Output of a DFT surrogate for possibly hypothetical materials (not calculations).

Calculations on Ho3AgSiS7 (space group P6_3) with ML-r2SCAN meta-GGA yield a conduction-band effective mass along c of 0.71 m_e.